Calculated results with some random noise added

compound & system & theory & remark & result \\
\hline
baddeleyite-type hafnium(IV) oxide & defect pair of S on the O site and a N interstitial & approximate hybrid DFT (HSE06) & S_O–N_i(+5) can rearrange into a lower defect; S_O–N_i(+5) may not be converged; S_O–N_i can rearrange into a lower defect; N_i can rearrange into a lower defect; a level of S_O–N_i may be missing & binding energy (positive if they attract) (S_O(+2) + N_i(+3) → S_O–N_i(+5)) 0.11 eV \\
corundum (aluminum(III) oxide) & defect pair of C on the Al site and Zr on the Al site & approximate hybrid DFT (HSE06) & C_Al–Zr_Al(-2) has rearranged away from the named sites; the host may rearrange around C_Al–Zr_Al(-2); the host may rearrange around C_Al(-3) & binding energy (positive if they attract) (C_Al(-3) + Zr_Al(+1) → C_Al–Zr_Al(-2)) 2.71 eV \\